Estimates, from a fitted model

For each compound: ML-estimated a lattice parameter [ångströms]; ML-estimated volume per atom [Å³]; ML-estimated θ_D [K]
V2.09Si1.91 (Im-3m): 5.573, 13.2, 651
iridium cobalt oxide Ir0.23Co0.77O2 (#136): 4.460, 9.6, 529
Ba-Sr-Pb compound Ba0.57Sr0.43Pb3 (#194): 6.75, 32, 127
potassium rubidium aluminum hydride KRb2AlH6 (#225): 8.46, 16.7, 304
ruthenium rhodium germanide RuRh6Ge6 (#191): 5.986, 14.5, 345
Ti-Hf compound Ti0.96Hf0.04 (#194): 3.424, 17.8, 381
MgSnH12O6F6 (#148): 8.51, 9.3, 359
Ca-Cd compound Ca2Cd (#139): 5.625, 34, 225